aluminum nitride (10−10) with a silver(111) overlayer; ML-r²SCAN+rVV10 with HSE06 band edges; Schottky barrier Φ_n 3.18 eV